formula; space group; theory; hole mass [m_e]
AlZrSbO₆; P4₂nm, no. 102; ML-r2SCAN; 1.7
N10H10O2S2; C2/c; ML-r2SCAN+rVV10; 6